Machine-learning estimates, not calculations

When the first-neighbour pair formed by a single Te atom replacing C and a single Ge atom replacing C in C (Fd-3m) is calculated with ML-predicted HSE06 (remark: shallow levels aren't counted), the ε(+1/0) above the valence band maximum is 3.18 eV. When the Sb_Y-Sn_Y pair in cubic Y2O3 (Ia-3) is calculated with ML-predicted HSE06 (remark: shallow levels aren't counted), the +1/-1 thermodynamic level (from VBM) is 3.89 eV. We ran ML-estimated HSE06 on interstitial Cr next to interstitial Ni in rutile GeO2 (remark: shallow levels aren't counted) and found that its transition level above valence band (+1/0) is 3.24 eV. When the 1NN complex of a single In atom replacing Mg with interstitial Cu in rock-salt MgO is calculated with ML-predicted HSE06 (remark: shallow levels aren't counted), the (+2/0) level measured from the valence band maximum is 5.16 eV. We ran ML-HSE06 on the 1NN complex of a single Be interstitial with substitutional P on the C site in 4H-SiC (remark: shallow levels aren't counted) and found that its transition level above valence band (+3/+1) is 1.39 eV. We ran surrogate HSE06 on C substituting for O as a nearest neighbour of the Cr_i defect in monoclinic ZrO2 (remark: shallow levels aren't counted) and found that its +2/+1 ionization level above the VBM is 2.53 eV. We ran ML-HSE06 on a Li interstitial beside C replacing a Ga atom in wurtzite GaN (remark: shallow levels aren't counted) and found that its transition level above valence band (+1/0) is 2.9 eV. When substitutional Be on the Si site in the first coordination shell of As substituting for Si in α-quartz SiO2 is calculated with surrogate HSE06 (remark: shallow levels aren't counted), the transition level for 0/-1 relative to the VBM is 2 eV. When Al on In's site next to interstitial N in bixbyite In2O3 (Ia-3) is calculated with ML-HSE06 (remark: shallow levels aren't counted), the E(+1/0) − E_VBM is 2.14 eV. We ran ML-predicted HSE06 on P in place of one Hf atom next to a F interstitial in monoclinic HfO2 (remark: shallow levels aren't counted) and found that its ε(-2/-4) − E_V is 5.31 eV. We ran estimated HSE06 on a vacancy of N next to a vacancy of N in beta-Si3N4 (remark: shallow levels aren't counted) and found that its ε(0/-1) above the valence band maximum is 3.31 eV. When Se occupying one O site paired with the C_i defect at nearest-neighbour distance in α-Al2O3 is calculated with ML-estimated HSE06 (remark: shallow levels aren't counted), the +2/+1 thermodynamic level (from VBM) is 2.8 eV.